Predictions of a model fitted to DFT for possibly hypothetical materials (not first-principles results):

Compound  Space group  Theory  max. plasma freq. [eV]
Ta6W5Mo  Immm  ML-r2SCAN  7.68
Hf$_2$ZrRu$_2$  No. 127  ML-r2SCAN  3.68
V$_4$CuGaC$_2$  No. 187  ML-r2SCAN  3.26
ZrAl$_2$Ga$_2$  No. 127  ML-r2SCAN  5.25
ZrGeSb  No. 26  ML-r2SCAN  4.40
Y5PtAg  P21/m  ML-r2SCAN  1.95
CuAgZn$_6$  No. 25  ML-r2SCAN  8.79
Sc2Si4Pd2Ru3  Cmcm  ML-r2SCAN  3.43